Hf6ON in P-31c, #163 by ML-DFT-HSE06 -> estimated bandgap 0.00 eV
LaAlAs2 in P21/c, #14 by ML-DFT-HSE06 -> estimated bandgap 1.10 eV
RbTh2SnPb3Se12 in P21/m, #11 by ML-DFT-HSE06 -> estimated bandgap 0.07 eV
AuSbCr4S8 in F-43m, #216 by ML-DFT-HSE06 -> estimated bandgap 0.60 eV
LaSe2 in Pnma, #62 by ML-DFT-HSE06 -> estimated bandgap 0.65 eV
AgBe2BO4 in I-42m, #121 by ML-DFT-HSE06 -> estimated bandgap 3.90 eV
La6YInO12 in R-3, #148 by ML-DFT-HSE06 -> estimated bandgap 5.03 eV
K4GdNp3O12 in Fmmm, #69 by ML-DFT-HSE06 -> estimated bandgap 2.74 eV